- ZrSiTe contact to GaS monolayer: ML-r2SCAN+rVV10 unrelaxed separation energy per unit area 0.24 J/m2
- gallium vanadate (Cmcm), native O interstitial (Oᵢ), at the allowed chemical potentials that minimize its formation energy: ML-r2SCAN with HSE06 band edges (remark: further charges may be stable) defect formation energy at mid-gap 3.17 eV
- GaPt₂V(10-11) surface (P6₂22): ML-r2SCAN E_surf 1.81 J/m2
- BiCr₂LiO₈ (C2/m): ML-HSE06 heat of formation -1.59 eV per atom